Estimates from a network trained on simulations for real and hypothetical materials:

ML-r2SCAN on a learned potential's paths run on AlNiSn4C (P213), Ni migration by the interstitial mechanism, path: the easiest finished: E_m = 0.98 eV
ML-DFT-HSE06 run on As8Se9 (P2/c) finished: estimated E_gap = 1.29 eV
an ML model of the study of adsorption in HSE06 (starting from r2SCAN+rVV10's structures) run on Zr3In7 (C2/m), (40-3) surface finished: ΔE_O* (HSE06) = -1.64 eV
an ML model of a dielectric-dependent hybrid with spin–orbit coupling run on BaHf0.5Ti0.5O3/SrSn0.25Ti0.75O3 heterojunction, (001) orientation, at the in-plane lattice constant of KNbO3 (remark: this method failed a lab check) finished: conduction-band edge of SrSn0.25Ti0.75O3 above that of BaHf0.5Ti0.5O3 = -0.49 eV
ML-DFT-r2SCAN run on crystalline TaW–a-ZrO2 interface (remark: a learned potential made the glass; this method failed a lab check) finished: effective gate work function φ_m,eff = 3.79 eV
ML-DFT-r2SCAN run on La3CoGe2Pt3(103) slab (C2/m) finished: surface energy = 1.02 J m⁻²
ML-DFT-r2SCAN run on Ag2CdSiSe4 (P2_1) finished: static k value = 10.2
ML-DFT-r2SCAN run on YTa3(PO4)6 (R3), at 300 K finished: isotopically pure lattice thermal conductivity = 1.01 W m⁻¹ K⁻¹